Machine-learning estimates for real and hypothetical materials (not simulated directly):

ML-r2SCAN+rVV10 predicts that triclinic B30H15IN9 (P1) has a hole effective mass m_p* of 5 mₑ.

ML-DFT-HSE06 gives orthorhombic silver scandium fluoride Ag3ScF6 (Pbcn) an estimated energy gap of 3.4 eV.

ML-DFT-r2SCAN predicts that a neutral Te monovacancy in orthorhombic ScPdTe2O7 (Ama2) (Te-rich growth conditions) has an E_form of 4.3 eV.

an ML model of a dielectric-dependent hybrid + spin-orbit coupling gives the β-(AlxGa1−x)2O3 (x = 0.75)–β-(AlxGa1−x)2O3 (x = 0.625) heterointerface, pseudomorphic on β-AlIn0.25Ga0.75O3(−201) (remark: this method failed a lab check) a conduction-band offset (second layer minus the first layer) of -0.2 eV.

ML-DFT-PBEsol gives orthorhombic V-Cd compound VCd6 (Cmcm) a bulk modulus of 69 GPa.

ML-r2SCAN with HSE06 band edges gives the ZnO (0001)–Zr3Ir interface (remark: this method failed a lab check) a Schottky barrier Φ_n of -0.3 eV.

ML-DFT-r2SCAN predicts that the (20-1) surface of BaMg2Sn2 (C2/m) has an electron work function of 2.5 eV.

ML-DFT-r2SCAN gives SrTePd3Pt3 (R3) a bulk modulus of 132 GPa.